Output of a DFT surrogate (not simulated directly).

We ran ML-r²SCAN+rVV10 on neutral V(Te) in Rb3InTe3 (space group P2_13, cubic) (at the Te-rich extreme) and found that its formation energy is 2.2 eV.
We ran ML-DFT-r2SCAN on a neutral Pd vacancy in Ba3Pd7Au8 (space group P-62m) (Pd-rich) and found that its formation energy is 0.5 eV.
When a neutral O vacancy in Ba3ZrO5 (space group I4/mcm) (O-rich) is calculated with ML-DFT-r2SCAN, the formation energy is 6.1 eV.
When neutral V(O) in MgZn4Co6O16 (space group Cm, monoclinic) (at the O-rich extreme) is calculated with ML-DFT-r2SCAN, the formation energy is 1.8 eV.
When neutral V(N) in Zr6Ni3GaN2 (space group P2_1, monoclinic) (at the N-rich extreme) is calculated with ML-DFT-r2SCAN, the formation energy is 4.1 eV.
When neutral V(Ru) in Sc3Ru6Pb5 (space group Immm, orthorhombic) (at the Ru-rich extreme) is calculated with ML-DFT-r2SCAN, the formation energy is -0.3 eV.
We ran ML-DFT-r2SCAN on neutral V(O) in HfTe3O8 (space group Ia-3, cubic) (at the O-rich extreme) and found that its formation energy is 3.2 eV.
We ran ML-DFT-r2SCAN on a neutral Zr vacancy in Y7ZrTi3InIr4 (space group P4/mmm) (Zr-rich) and found that its formation energy is 1.2 eV.
When neutral V(Be) in Be (space group P6_3/mmc, hexagonal) (at the Be-rich extreme) is calculated with ML-DFT-r2SCAN, the formation energy is 1.3 eV.
When neutral V(Y) in Y2Pt3Si5 (space group Pnnm, orthorhombic) (at the Y-rich extreme) is calculated with ML-DFT-r2SCAN, the formation energy is 3.9 eV.
We ran ML-DFT-r2SCAN on neutral V(O) in Y3Sc2Ga3O12 (space group P31m, trigonal) (at the O-rich extreme) and found that its formation energy is 4.9 eV.
When neutral V(Si) in RhSi (space group P2_13, cubic) (at the Si-rich extreme) is calculated with ML-DFT-r2SCAN, the formation energy is 1.8 eV.
When a neutral O vacancy in SrOsO3 (space group Pm-3m) (O-rich) is calculated with ML-DFT-r2SCAN, the formation energy is 4.0 eV.
We ran ML-DFT-r2SCAN on neutral V(S) in Mo2BiS2 (space group P2_1/m, monoclinic) (at the S-rich extreme) and found that its formation energy is 3.2 eV.
We ran ML-r²SCAN+rVV10 on neutral V(O) in SrPb2O3 (space group Immm, orthorhombic) (at the O-rich extreme) and found that its formation energy is 3.9 eV.
We ran ML-r²SCAN+U on neutral V(Co) in CoMn2O4 (space group I4_1/amd, tetragonal) (at the Co-rich extreme) and found that its formation energy is 3.0 eV.
We ran ML-DFT-r2SCAN on neutral V(Au) in La2Au6In (space group P-3m1, trigonal) (at the Au-rich extreme) and found that its formation energy is 0.6 eV.
We ran ML-DFT-r2SCAN on neutral V(Ti) in ZrTi2Mo (space group P4/mmm, tetragonal) (at the Ti-rich extreme) and found that its formation energy is 2.3 eV.
When neutral V(Th) in ThMoRh4 (space group Cmmm, orthorhombic) (at the Th-rich extreme) is calculated with ML-DFT-r2SCAN, the formation energy is 5.0 eV.
When a neutral Si vacancy in Sr2Pt3MgSi4 (space group P-4m2) (Si-rich) is calculated with ML-DFT-r2SCAN, the formation energy is 1.1 eV.
When neutral V(Te) in Y3SiTe6 (space group C2/m, monoclinic) (at the Te-rich extreme) is calculated with ML-r²SCAN+rVV10, the formation energy is 2.2 eV.
We ran ML-r²SCAN+rVV10 on neutral V(Lu) in LuAl3S6 (space group R3, rhombohedral) (at the Lu-rich extreme) and found that its formation energy is 8.3 eV.
When neutral V(Ag) in AgTlZnGeTe4 (space group I-4, tetragonal) (at the Ag-rich extreme) is calculated with ML-r²SCAN+rVV10, the formation energy is 0.3 eV.
When a neutral Cd vacancy in AgCdAsS3 (space group Cc) (Cd-rich) is calculated with ML-DFT-r2SCAN, the formation energy is 3.0 eV.
We ran ML-DFT-r2SCAN on neutral V(Si) in Sr5Si4 (space group Pnma, orthorhombic) (at the Si-rich extreme) and found that its formation energy is 1.7 eV.
We ran ML-DFT-r2SCAN on a neutral O vacancy in Sr2TmTaO6 (space group P21/c) (O-rich) and found that its formation energy is 7.2 eV.
When neutral V(O) in MgTiO3 (space group R-3, rhombohedral) (at the O-rich extreme) is calculated with ML-DFT-r2SCAN, the formation energy is 6.4 eV.
When a neutral N vacancy in ScHf3N (space group Pmn21) (N-rich) is calculated with ML-DFT-r2SCAN, the formation energy is 4.3 eV.
When neutral V(N) in Sc7P2N9 (space group Fm-3m, cubic) (at the N-rich extreme) is calculated with ML-DFT-r2SCAN, the formation energy is 1.4 eV.
We ran ML-DFT-r2SCAN on a neutral O vacancy in La2Pt2O7 (space group Fd-3m) (O-rich) and found that its formation energy is 2.9 eV.
When neutral V(N) in CaRu2GeN (space group Cmcm, orthorhombic) (at the N-rich extreme) is calculated with ML-DFT-r2SCAN, the formation energy is 2.3 eV.
When neutral V(Ca) in ScCaGa2 (space group Cmcm, orthorhombic) (at the Ca-rich extreme) is calculated with ML-DFT-r2SCAN, the formation energy is 2.4 eV.